Neither calculated nor measured, every value below is a machine-learned model's estimate of what the named method would find. Some random noise has been added.

Note on a defect pair of Mg incorporated on the Si sublattice and Ta incorporated on the Ge sublattice in zinc-blende Si0.5Ge0.5 (an ordered alloy): pairing energy (> 0 is attractive) for neutral pair from neutral constituents with ML-estimated hybrid DFT (HSE06) is 2.1 eV.
At the ML-estimated hybrid DFT (HSE06) level, the complex binding energy for neutral pair from neutral constituents (isolated defects minus complex) for Ti in an interstitial position neighboring a substitutional Ta dopant (Ti_i–Ta_Si) in Si-I is about 1.3 eV.
[ML-estimated hybrid DFT (HSE06)] The binding energy of the complex (neutral defects, > 0 is attractive) for Fe on Ge's site next to Mn on Ge's site in diamond-cubic Ge (Fd-3m) is 1.5 eV.
ML-estimated hybrid DFT (HSE06) puts the interstitial trapping energy (energy before capture minus energy after, neutral charge states throughout) for a single Zn interstitial trapped by the dopant-decorated vacancy Ga4V in diamond-cubic Ge (Fd-3m) at 3.3 eV.
In the case of a S_i-Al_i pair in zinc blende Si0.5Ge0.5 (long-range-ordered alloy), the binding energy (positive if they attract) (between neutral defects) from ML-estimated hybrid DFT (HSE06) is about 1.3 eV.
Question: For a cluster of one Mg substituted next to a vacancy in diamond cubic silicon after capturing Al at an interstitial site, what is the neutral-interstitial binding energy in ML-estimated hybrid DFT (HSE06)? Answer: about 3.9 eV.
Property: trap binding energy (last interstitial only, all species neutral, positive if trapped); system: the Ag interstitial added to the vacancy-dopant cluster As3V in diamond cubic Si (Fd-3m); ML-estimated hybrid DFT (HSE06) value: 3.3 eV.
ML-estimated hybrid DFT (HSE06) predicts the binding energy of the complex (neutral defects, isolated defects minus complex) for the complex formed by substitutional Ta and Mn at an interstitial site in diamond cubic silicon to be 1.6 eV.
Modelling a complex of one vacancy and one Te and one Zn on adjoining lattice sites in diamond-cubic Ge (Fd-3m) (remark: all defects neutral) with ML-estimated hybrid DFT (HSE06), one finds that the overall binding energy is about 3.92 eV.
[ML-estimated hybrid DFT (HSE06)] The Eb for neutral pair from neutral constituents (energy released on pairing) for the complex formed by aluminum at an interstitial site and a vacancy on the silicon sublattice in zinc blende Si0.5Ge0.5 (an ordered alloy) is 4.46 eV.
ML-estimated hybrid DFT (HSE06) E_bind (neutral defects, isolated defects minus complex) for the P(Si)-Pt(Si) complex in zinc-blende Si₀.₅Ge₀.₅ (long-range-ordered alloy): 1.82 eV.
With ML-estimated hybrid DFT (HSE06), the neutral-interstitial binding energy for the vacancy-centred Te4V cluster in diamond cubic Si (Fd-3m) with the Na interstitial attached is about 0.7 eV.
For a vacancy whose nearest neighbours include two Sn and two As in diamond-cubic Ge (Fd-3m), the cluster binding energy (isolated neutral vacancy and dopants minus the neutral cluster) expected from ML-estimated hybrid DFT (HSE06) is about 4.2 eV.
The entry for a substitutional vanadium impurity neighboring an oxygen interstitial in Ge (germanium) records the ML-estimated hybrid DFT (HSE06) pair binding energy for neutral pair from neutral constituents (positive = bound) as 2.33 eV.
Property: E$_{b}$ (positive if bound) for neutral defects; system: the (Au$_{\mathrm{Ge}}$ + Cr$_{\mathrm{i}}$) complex in zinc blende GeSi (F-43m, long-range-ordered alloy); ML-estimated hybrid DFT (HSE06) value: about 1.7 eV.
The full dissociation energy (cost of separating the cluster into a vacancy and individual dopants, all neutral) that ML-estimated hybrid DFT (HSE06) assigns to a cluster of two B and two Al substituted next to a vacancy in α-Ge is 0.8 eV.
For a vacancy decorated with two B and two S on adjacent substitutional sites in diamond cubic elemental silicon (Fd-3m, no. 227), the total binding energy (energy released on assembling the neutral cluster from isolated neutral defects) expected from ML-estimated hybrid DFT (HSE06) is about 7.1 eV.
As for the aluminum–tantalum complex (Al_Ge–Ta_Ge) in zinc-blende Si0.5Ge0.5 (long-range-ordered alloy), the pairing energy (neutral pair from neutral constituents, > 0 is attractive) with ML-estimated hybrid DFT (HSE06) comes out at 1.08 eV.
